ML-DD-RSH-CAM predicts that a S-on-Sc antisite defect in thiospinel FeSc$_{2}$S$_{4}$ (remark: further charges may be stable) has a transition level above valence band (0/-1) of 1.29 eV.
ML-r²SCAN gives the Co–Sm antisite pair in orthorhombic samarium cobalt carbide SmCoC$_{2}$ (Amm2, no. 38) (charge: 0) an energy to exchange two nearby atoms of 7.48 eV.